Provenance: each value below was estimated by a machine-learned model emulating the named method, and none was calculated or measured. Some random noise has been added.

In surrogate r2SCAN, the dopant segregation energy (positive if the dopant prefers the semiconductor interior to every interface site) associated with substitutional Be placed at the TaV2-on-Si(110) interface (remark: an idealized interface) is about -2.0 eV.
Here the segregation energy (best interface site versus semiconductor bulk, negative values favour pile-up) for the Se-on-Si substitution at the PtSn2 (relaxed from COD 1539835)/Si(001) interface (remark: an idealized interface) is given by surrogate r2SCAN as -1.6 eV.
Surrogate r2SCAN puts the bulk-to-interface transfer energy (dopant energy at the best interface site minus that in the semiconductor) for an interface between NbPt2 and Si(111) containing the As_Si substitutional defect (remark: an idealized interface) at -0.5 eV.
Checked the surrogate r2SCAN interface segregation energy (lowest-energy interface site minus semiconductor bulk site) for substitutional N on the Ge site at the buried interface of VGe2 (CrSi2 type)-covered Ge(110) (remark: an idealized interface) and got about -2.4 eV.
Surrogate r2SCAN segregation energy (energy change on moving the dopant from inside the semiconductor to its most stable interface site) for an interface between ZrB12 (relaxed from COD 8100741) and Si(110) containing a single N interstitial (remark: an idealized interface): -2.07 eV.
Applied to Te at a site normally held by Si at the junction of amorphous Nb0.9Ti0.1O2.45 and SiGe(001) (remark: an idealized interface; a learned potential made the glass), surrogate r2SCAN gives the interface segregation energy as about -2.1 eV.
With the surrogate r2SCAN functional, the interface segregation energy (lowest-energy interface site minus semiconductor bulk site) for one Co atom in an interstitial position located at the Si(001)/Zr2Ag boundary (remark: an idealized interface) works out to about -2.52 eV.
The surrogate r2SCAN minimum segregation energy (interface minus semiconductor interior, at the most favourable site) for one Nb atom in an interstitial position at the interface of Si(110) with an overlayer of Rh2Sb (remark: an idealized interface) is -2.7 eV.
The short answer is that the surrogate r2SCAN bulk-to-interface segregation energy for the Ni interstitial at the interface of Si(001) with an overlayer of YH2 (relaxed from COD 9009050) (remark: an idealized interface) is -1.2 eV.
System: B at an interstitial site at an interface site in the Ir/Si(111) stack (remark: an idealized interface); functional: surrogate r2SCAN; segregation energy (dopant energy at the best interface site minus that inside the semiconductor): -3.4 eV.
For the dopant segregation energy (positive if the dopant prefers the semiconductor interior to every interface site) for an interstitial Li atom at the plane of contact between V3Si (A15) and Si(110) (remark: an idealized interface), the surrogate r2SCAN value is about -0.6 eV.
